Machine-learning estimates, not calculations

| compound | method | remark | interfacial work of separation [J m-2] |
|---|---|---|---|
| P21/m ZrTe3(001) on Pnma LaLuO3(100) | estimated r2SCAN+rVV10 | this method failed a lab check: work of separation | 0.56 |
| silver(111) deposited on MnP-structured nickel monosilicide (111) | estimated r2SCAN+rVV10 | this method has passed no lab check, and failed one on pairs that react | 2.16 |
| cerium(001) deposited on rock salt-structured niobium carbide (001) | estimated r2SCAN+rVV10 | this method has passed no lab check, and failed one on pairs that react | 2.37 |
| bismuth vanadate (010) [C2/c] grown on lithium fluoride (100) [Fm-3m] | estimated r2SCAN+rVV10 | - | 0.33 |
| P63/mmc Be(0001) on P4/nmm LaCuOS(101) | estimated r2SCAN+rVV10 | this method failed a lab check: work of separation | 1.42 |
| platinum digermanide (101) [Pnnm] grown on Ta3B2(100) [P4/mbm] | estimated r2SCAN+rVV10 | - | 3.8 |
| R-3m Ti5Al2C3(0001) on Pm-3n Nb3Sn(100) | estimated r2SCAN+rVV10 | - | 3.85 |
| rhodium(100) [Fm-3m] grown on TiRu(100) [Pm-3m] | estimated r2SCAN+rVV10 | - | 6.04 |
| tantalum nitride (10-11) [P-6m2] grown on praseodymium oxytelluride (101) [I4/mmm] | estimated r2SCAN+rVV10 | this method failed a lab check: work of separation | 2.06 |
| Sr(001) on OsO2(101) (rutile structure) | estimated r2SCAN+rVV10 | this method has passed no lab check, and failed one on pairs that react | 2.24 |
| Ti2GaC(10-10) [P6_3/mmc] grown on silicon(110) [Fd-3m] | estimated r2SCAN+rVV10 | this method failed a lab check: work of separation | 1.77 |
| copper(111) deposited on titanium disilicide (010) (C49 type) | estimated r2SCAN+rVV10 | this method has passed no lab check, and failed one on pairs that react | 3.13 |
| Pnma FeB(110) on P63/mmc Ta2GaC(0001) | estimated r2SCAN+rVV10 | - | 4.36 |
| tungsten trioxide (001) [P4/nmm] grown on zinc sulfide (100) [F-43m] | estimated r2SCAN+rVV10 | - | 1.1 |
| copper(100) [Fm-3m] grown on silica(100) [I-42d] | estimated r2SCAN+rVV10 | this method failed a lab check: work of separation | 1.75 |
| FeNi3(110) [Pm-3m] grown on neodymium diselenide (10-2) [P2_1/c] | estimated r2SCAN+rVV10 | this method failed a lab check: work of separation | 2.46 |